To the reader: each result here is what a machine-learned model estimates the named functional would give, not a calculation or measurement. Some random noise has been added.

Q: What is the ML-estimated HSE06 defect binding energy (pair and separate parts all uncharged, positive means bound) for the Ag interstitial in the first coordination shell of the Au-on-Ge substitution in Ge (Fd-3m)? A: 1.05 eV.
The table lists the ML-estimated r2SCAN segregation energy (final minus initial energy as the dopant leaves the semiconductor interior for the best interface site) for the Sc5Si3/Ge(001) interface with Na at an interstitial site (remark: an idealized interface) as -1.70 eV.
When one Sc atom in an interstitial position sitting between the NiP film and the Si(110) surface (remark: an idealized interface) is treated with ML-estimated r2SCAN, the interface segregation energy (lowest-energy interface site minus semiconductor bulk site) is about -2.9 eV.
For Cr(110) bonded to Zr-ended 211 MAX-type Zr2SnC(0001) with 9.2 S atoms per square nanometre in between (remark: not checked against measurements), we find the ML-estimated r2SCAN interfacial work of separation (both surfaces relaxed, impurity retained by the one that binds it more strongly) to be 2.5 J/m2.
The defect-pair binding energy (all species neutral, positive for attraction) obtained with ML-estimated HSE06 for the nearest-neighbour configuration of Ge on the Cd sublattice and an empty Cd lattice site in zinc-blende CdTe is 1.5 eV.
The defect-pair binding energy (all species neutral, positive for attraction) that ML-estimated HSE06 assigns to the O_Ge substitutional defect immediately neighbouring Sb at a site normally held by Si in SiGe, ordered as zinc blende (the real alloy is random) is 1.7 eV.
ML-estimated HSE06 predicts the interstitial trapping energy (energy before capture minus energy after, neutral charge states throughout) for an extra Cu atom between lattice sites trapped by a complex of one vacancy and one In on adjoining lattice sites in germanium to be about 2.79 eV.
Here the stepwise interstitial binding energy for the N3V cluster in Si with one Ti atom in an interstitial position attached (remark: all defects neutral) is given by ML-estimated HSE06 as 1.6 eV.
At the ML-estimated r2SCAN+rVV10 level, the relaxed work of separation (impurity left on the energetically preferred surface) for W(110) on orthorhombic perovskite-type LaScO3(100) with N at 13.1 atoms per nm² where the two meet (remark: this method failed a lab check: a work of adhesion's change between two substrates) is about 0.6 J/m2.
Evaluating the pairwise binding energy for a pair of adjacent defects in C (Fd-3m) comprising O at an interstitial site and one Zr atom in an interstitial position (remark: all defects neutral) with ML-estimated HSE06 gives 4.57 eV.
